These calculated values have been blurred a little, so none is exact.

Density functional theory with approximate hybrid DFT (HSE06) puts the transition level above valence band (0/-1) for interstitial N in wurtzite AlN (P63mc) at about 2.7 eV.
The approximate hybrid DFT (HSE06) number for the partition energy (inside Ge less inside Si) of interstitial hydrogen at the interface of germanium grown on (110)-oriented silicon (1.59×10¹⁴/cm²) is about 0.0 eV.
The binding energy (positive if they attract) (between neutral defects) that approximate hybrid DFT (HSE06) assigns to Ag on Zn's site next to interstitial H in zinc-blende ZnS (F-43m) is 2.74 eV.
System: Ge migration by the vacancy mechanism in Ni (Fm-3m, fcc, on Ni's site, paired with a vacancy of Ni); functional: approximate DFT (r2SCAN); vacancy formation energy: 1.77 eV.
[approximate PBE0] The transition level above valence band (0/-1) for S on O's site next to a vacancy of Ga in beta-Ga2O3 (C2/m) (remark: S_O–v_Ga can rearrange into a lower defect) is 3.14 eV.
For Fm-3m LiI(100) on P21/m ZrSe3(001), the conduction offset (film less substrate) expected from approximate r2SCAN+rVV10 with HSE06 band edges is about 3.6 eV.
In the case of the Ta–Y complex (TaHf–YHf) in HfO$_4$Zr (Pc, long-range-ordered alloy) (remark: the host may rearrange around Y_Hf(+1)), the binding energy (positive if they attract) (Fermi level at the host's own trapped hole's level) from approximate hybrid DFT (HSE06) is 0.08 eV.
With exchange and correlation described by approximate r2SCAN+rVV10 with HSE06 band edges, the hole barrier for tetragonal RuIn$_3$(101) contacted by η′-Cu$_6$Sn$_5$(100) (remark: this method failed a lab check: a barrier's change between two metals on one substrate) is about 0.79 eV.
Evaluating the metastable transition level above valence band (0/-1) for the Ca–Ta complex (CaZr–TaZr) in monoclinic O$_2$Zr with approximate hybrid DFT (HSE06) gives 1.49 eV.
This section concerns a Σ9(221) grain boundary in Cu with O in hole 1 and S for its tight atom, whose segregation energy per defect in approximate LDA (Quantum ESPRESSO, on a learned potential's structure) is about -1.05 eV.
